1. Ag1 Au1 Ca6 (#139): ML-r²SCAN ρ(300 K) 18.7 μΩ-cm
2. interface between CoAl(110) and BaF2(111): ML-r²SCAN+rVV10 with HSE06 band edges Schottky barrier to the conduction band 3.04 eV
3. IrSn/BeTe(110) interface: ML-r²SCAN interfacial energy 0.89 J/m^2
4. Hf0.4Zr0.6O2 on SiGe: ML-r²SCAN with hybrid band edges (remark: a learned potential made the glass; this method failed a lab check) ΔEc (barrier for electrons) 1.66 eV